ML-r2SCAN gives SnPt5 (space group No. 65) an elastic constant C11 of 294 GPa.

ML-r2SCAN+U gives RuPt2O6 (space group No. 136) an elastic constant C11 of 299 GPa.

ML-r2SCAN gives Zn3U2Sc (space group No. 123) an elastic constant C11 of 110 GPa.

ML-r2SCAN predicts that CuRu2MgY4 (space group No. 166) has an elastic constant C11 of 127 GPa.

ML-r2SCAN+rVV10 gives PbLa3O (space group No. 44) an elastic constant C11 of 95 GPa.

ML-r2SCAN+rVV10 gives Ba18P2Pd5Pt2 (space group No. 12) an elastic constant C11 of 26 GPa.

ML-r2SCAN gives Pd18Ni4Ga3Zn3Al6 (space group No. 6) an elastic constant C11 of 253 GPa.

ML-r2SCAN gives Ag4BaF6 (space group No. 1) an elastic constant C11 of 68 GPa.

ML-r2SCAN predicts that GaRh4Sc3 (space group No. 166) has an elastic constant C11 of 263 GPa.

ML-r2SCAN+U predicts that K2NiBiO4 (space group P312) has an elastic constant C11 of 142 GPa.

ML-r2SCAN predicts that PdCa2Ge3 (space group No. 69) has an elastic constant C11 of 157 GPa.

ML-r2SCAN gives CoCu2Sr2 (space group No. 65) an elastic constant C11 of 75 GPa.

ML-r2SCAN gives Ti4In2BN (space group P-3m1) an elastic constant C11 of 255 GPa.

ML-r2SCAN predicts that AlPtTm (space group No. 187) has an elastic constant C11 of 187 GPa.

ML-r2SCAN predicts that MgIn4Sb6OsPd (space group No. 186) has an elastic constant C11 of 97 GPa.

ML-r2SCAN predicts that TiCo9Ga2 (space group P4/mmm) has an elastic constant C11 of 247 GPa.

ML-r2SCAN+rVV10 predicts that Ba4Sn2P3Pd2Au2 (space group No. 4) has an elastic constant C11 of 93 GPa.

ML-r2SCAN predicts that CaBi2GeO6 (space group No. 123) has an elastic constant C11 of 289 GPa.

ML-r2SCAN gives AgRu4V (space group No. 65) an elastic constant C11 of 390 GPa.

ML-r2SCAN gives IrCoMg4LaBa (space group No. 63) an elastic constant C11 of 68 GPa.

ML-r2SCAN predicts that Mn2Ni3La2 (space group No. 63) has an elastic constant C11 of 119 GPa.

ML-r2SCAN+U predicts that FeWF6 (space group R-3) has an elastic constant C11 of 41 GPa.

ML-r2SCAN gives In2CaAs (space group No. 63) an elastic constant C11 of 80 GPa.

ML-r2SCAN predicts that PrNi2Ge2 (space group I4/mmm) has an elastic constant C11 of 203 GPa.